A fitted model's guesses for real and hypothetical materials.

1. ZnCo3MnFe6GeO16 (001) [Cm]: ML-r2SCAN+U+rVV10 VBM depth below vacuum 5.28 eV
2. Y8Mg3Ti4NiO24 [C2], (10-1) surface: ML-r2SCAN+U VBM depth below vacuum 5.63 eV
3. CsHgF3 (211) [Pm-3m]: ML-r2SCAN+D4 VBM depth below vacuum 6.53 eV
4. Li2PdP4O12 (11-2) [P-1]: ML-DFT-r2SCAN VBM depth below vacuum 6.95 eV
5. Mg6Se5S (100) [C2/m]: ML-DFT-r2SCAN VBM depth below vacuum 5.59 eV
6. Fe(NO3)2 (001) [P4_12_12]: ML-r2SCAN+U+rVV10 VBM depth below vacuum 6.99 eV
7. AuScO3 (12-32) [R-3]: ML-r2SCAN+U VBM depth below vacuum 6.22 eV
8. Sr3P2O2S6 [P-3m1], (01-12) surface: ML-DFT-r2SCAN VBM depth below vacuum 5.52 eV
9. Mn2FeO3 (30-1) [P2]: ML-DFT-r2SCAN VBM depth below vacuum 3.47 eV
10. Ba2NiN2 (110) [I4/mmm]: ML-DFT-r2SCAN VBM depth below vacuum 3.13 eV
11. Na3Li3NbTlO6 (20-1) [Cc]: ML-DFT-r2SCAN VBM depth below vacuum 4.22 eV
12. Ag2CoFeO4 (10-11) [R-3m]: ML-DFT-r2SCAN VBM depth below vacuum 4.67 eV
13. Mn2CdTe3 [Cmc21], (110) surface: ML-r2SCAN+rVV10 VBM depth below vacuum 5.69 eV
14. Mg2TiS4 (100) [Cmmm]: ML-DFT-r2SCAN VBM depth below vacuum 6.28 eV
15. ZnNiSnO4 (101) [Imma]: ML-r2SCAN+U VBM depth below vacuum 4.69 eV
16. MgZn3SO3 (010) [P-1]: ML-DFT-r2SCAN VBM depth below vacuum 5.98 eV
17. CsAlO2 (111) [Fd-3m]: ML-DFT-r2SCAN VBM depth below vacuum 3.11 eV
18. SrCa3Hf3ZrN8 (-212) [P-1]: ML-DFT-r2SCAN VBM depth below vacuum 3.21 eV
19. MgY2O4 (110) [Imma]: ML-r2SCAN+rVV10 VBM depth below vacuum 5.01 eV
20. Ca2Y2Te5 [P-3m1], (10-12) surface: ML-r2SCAN+rVV10 VBM depth below vacuum 5.07 eV
21. KAgHfTe3 [P21/m], (10-1) surface: ML-DFT-r2SCAN VBM depth below vacuum 2.83 eV
22. Cs3CdTe3 (100) [C2/m]: ML-DFT-r2SCAN VBM depth below vacuum 3.02 eV
23. CuMgAsSe3 (011) [C222_1]: ML-DFT-r2SCAN VBM depth below vacuum 5.21 eV
24. YCd2AsSe2 (0001) [P-3m1]: ML-r2SCAN+rVV10 VBM depth below vacuum 5.78 eV
25. Ba6ScSb5 [C2/m], (010) surface: ML-r2SCAN+rVV10 VBM depth below vacuum 3.24 eV
26. Mg15BeGe8Si8N32 [P1], (001) surface: ML-DFT-r2SCAN VBM depth below vacuum 4.82 eV
27. Cu3VTe3S (11-20) [R3m]: ML-DFT-r2SCAN VBM depth below vacuum 4.53 eV
28. AlIrSe3 (111) [Pnma]: ML-DFT-r2SCAN VBM depth below vacuum 5.40 eV
29. Ac3Ta2O2N5 (001) [I4/mmm]: ML-r2SCAN+rVV10 VBM depth below vacuum 2.85 eV
30. Tl2MgSiSe4 (001) [I-42m]: ML-r2SCAN+rVV10 VBM depth below vacuum 4.93 eV
31. Ag2Mn3O7 (101) [P-1]: ML-DFT-r2SCAN VBM depth below vacuum 5.73 eV
32. Ba3ScRuO6 (01-12) [R-3c]: ML-DFT-r2SCAN VBM depth below vacuum 1.92 eV